Estimates, from a fitted model

For each compound: ML-estimated stiffness coefficient C44 [gigapascals]; ML-estimated heat conductivity [W/(m K)]; ML-estimated atomic volume [Å³]; ML-estimated Young's modulus [GPa]
ZnGa6Nb9Ti: 90, 9.8, 16.55, 226
SmNa3KBr6Cl: 8.4, 0.57, 31.4, 21.2
Dy8.75Cd4.25Ir: 33.5, 2.09, 26.8, 74
RhP0.92I0.08O4: 62, 6.6, 11.94, 127
KHoSe2: 26.0, 2.80, 28.5, 62
CuAsO4: 39.4, 5.7, 12.63, 73
CuGeCl6: 6.7, 1.32, 26.0, 17.5
Al0.8Co6.07Ni0.25W0.88: 150, 17.5, 11.48, 275
Pb4BrF7: 18.0, 0.62, 17.74, 47.2
CeAl0.6CuPt2.4: 55, 15.6, 17.56, 133
Sc12As2RhSe11: 41.0, 8.0, 20.9, 110
Gd3VSO10: 47.4, 2.93, 12.82, 118
Nb0.02W0.98C4.2 (P6_3/mmc): 179, 62, 8.55, 593
Fe0.99Eu0.01CO3: 39.5, 4.17, 9.82, 114
CrGaAs2: 44.6, 7.0, 19.28, 104
Rh0.78Pt0.22: 163, 110, 14.03, 336